Estimated by a model fitted to DFT

crystal & symmetry & system & method & remark & result \\
\hline
monoclinic HfO2 & P21/c, no. 14 & manganese incorporated on the hafnium sublattice adjacent to a fluorine interstitial defect (Mn_Hf–F_i) & ML-HSE06 & - & complex binding energy for neutral defects (positive means attraction) 0.79 eV \\
3C-CSi & - & boron incorporated on the silicon sublattice adjacent to chlorine incorporated on the carbon sublattice (B_Si–Cl_C) & ML-HSE06 & shallow levels aren't counted & (+/0) defect level above the top of the valence band 2.13 eV \\